Estimates, from a fitted model

# ML-estimated E_g [eV]; ML-estimated point of fusion [K]; ML-estimated elastic modulus [gigapascals]
Be0.62Cu0.38O, 2.7, 1780, 220
Hg0.9Bi0.1GaBr4, 3.1, 561, 18
TaPO, 1.0, 1979, 250
Cd0.9Mn0.1I2, 3.3, 726, 22
Tl0.9In0.89Sn0.11Se2, 1.6, 953, 34
RbYSe2, 3.2, 1703, 60
Na0.92Cs0.08SnAsS4, 2.2, 763, 28
Rb1.85K0.15TaCuS4, 2.8, 1102, 24
La4BiSbS9, 1.7, 1527, 71
Tl0.11Cu4.89Ba2Ca3O11, 1.3, 1518, 140
NaZnAs0.98P0.02, 1.2, 1159, 58
Be0.96SHg0.04, 3.9, 2053, 140
Pb0.78Ge0.22S, 1.4, 1019, 45
SnSbAsS4, 1.6, 814, 38
Cs3CdCl5, 5.3, 852, 18
Cd3As0.68P1.32, 0.34, 1058, 60
CuCr0.54Sn1.46S4, 0.80, 1108, 77
Na0.98K0.02NO2, 3.1, 563, 28
Rb2SnI1.75Br4.25, 1.9, 714, 15
Pr1.42Lu0.58Si2O7 (C2/m), 6.5, 1902, 150
Cs3CeP2O8, 3.7, 1484, 64
SmCr0.96Co0.04O3 (Pnma), 3.0, 2596, 240
YZrTaO6, 4.5, 2405, 210
Na0.06Y2Ag0.24O2.92, 5.2, 2216, 170